Learned estimates of DFT results for real and hypothetical materials:

## K2LiScBi2 (Ibam)
ML-r2SCAN+rVV10 shifted to the HSE06 gap results
direct-transition absorption onset at α = 1 × 10⁴ cm⁻¹: 1.78 eV

## MgTl4Cu2HgCl12 (P1)
ML-r2SCAN+rVV10 shifted to the HSE06 gap results
direct-transition absorption onset at α = 1 × 10⁴ cm⁻¹: 1.64 eV

## MgGaF5 (Immm)
ML-r2SCAN shifted to the HSE06 gap results
direct-transition absorption onset at α = 1 × 10⁴ cm⁻¹: 8.57 eV

## LaAl3Te6 (Cc)
ML-r2SCAN+rVV10 shifted to the HSE06 gap results
direct-transition absorption onset at α = 1 × 10⁴ cm⁻¹: 2.28 eV

## ErScO3 (R3c)
ML-r2SCAN shifted to the HSE06 gap results
direct-transition absorption onset at α = 1 × 10⁴ cm⁻¹: 6.39 eV

## CaMn2O4 (Pbcm)
ML-r2SCAN+U shifted to the HSE06 gap results
direct-transition absorption onset at α = 1 × 10⁴ cm⁻¹: 3.78 eV

## FrAgYBr5 (C2/c)
ML-r2SCAN+rVV10 shifted to the HSE06 gap results
direct-transition absorption onset at α = 1 × 10⁴ cm⁻¹: 4.51 eV

## SrMnF6 (R-3)
ML-r2SCAN+U shifted to the HSE06 gap results
direct-transition absorption onset at α = 1 × 10⁴ cm⁻¹: 5.66 eV

## RbRhSeS (R3m)
ML-r2SCAN shifted to the HSE06 gap results
direct-transition absorption onset at α = 1 × 10⁴ cm⁻¹: 2.18 eV

## RbNaCdCl4 (P2_1/m)
ML-r2SCAN+rVV10 shifted to the HSE06 gap results
direct-transition absorption onset at α = 1 × 10⁴ cm⁻¹: 5.21 eV

## Ag3ScIn2Te6 (I-42d)
ML-r2SCAN+rVV10 shifted to the HSE06 gap results
direct-transition absorption onset at α = 1 × 10⁴ cm⁻¹: 1.79 eV

## Pb2CuF6 (P4_2/ncm)
ML-r2SCAN shifted to the HSE06 gap + spin-orbit coupling results
direct-transition absorption onset at α = 1 × 10⁴ cm⁻¹: 4.16 eV

## MnAs8H27C34N4 (Pmmm)
ML-r2SCAN+rVV10 shifted to the HSE06 gap results
direct-transition absorption onset at α = 1 × 10⁴ cm⁻¹: 2.20 eV

## K8Sn3PdBr9F8 (P-1)
ML-r2SCAN+rVV10 shifted to the HSE06 gap results
direct-transition absorption onset at α = 1 × 10⁴ cm⁻¹: 1.66 eV

## P24H20Cl2F4 (P-1)
ML-r2SCAN+rVV10 shifted to the HSE06 gap results
direct-transition absorption onset at α = 1 × 10⁴ cm⁻¹: 3.39 eV

## Bi4O5Cl2 (Pnma)
ML-r2SCAN shifted to the HSE06 gap results
direct-transition absorption onset at α = 1 × 10⁴ cm⁻¹: 4.20 eV

## Sr2InF7 (P21/c)
ML-r2SCAN shifted to the HSE06 gap results
direct-transition absorption onset at α = 1 × 10⁴ cm⁻¹: 7.72 eV

## K3Nd(C2O4)3·3H2O (P-1)
ML-r2SCAN+rVV10 shifted to the HSE06 gap results
direct-transition absorption onset at α = 1 × 10⁴ cm⁻¹: 5.42 eV

## (NH4)(N3) (Pmna)
ML-r2SCAN+rVV10 shifted to the HSE06 gap results
direct-transition absorption onset at α = 1 × 10⁴ cm⁻¹: 5.96 eV

## Rb2Pd3S4 (Fmmm)
ML-r2SCAN+rVV10 shifted to the HSE06 gap results
direct-transition absorption onset at α = 1 × 10⁴ cm⁻¹: 2.40 eV

## Ba2Sr3As4 (P2_1/c)
ML-r2SCAN+rVV10 shifted to the HSE06 gap results
direct-transition absorption onset at α = 1 × 10⁴ cm⁻¹: 1.59 eV

## AlGeAsSe (P212121)
ML-r2SCAN+rVV10 shifted to the HSE06 gap results
direct-transition absorption onset at α = 1 × 10⁴ cm⁻¹: 1.99 eV

## BP4S3Br3 (P2_1/m)
ML-r2SCAN+rVV10 shifted to the HSE06 gap results
direct-transition absorption onset at α = 1 × 10⁴ cm⁻¹: 3.60 eV

## Fr2Mg3S4 (Pm)
ML-r2SCAN shifted to the HSE06 gap results
direct-transition absorption onset at α = 1 × 10⁴ cm⁻¹: 4.05 eV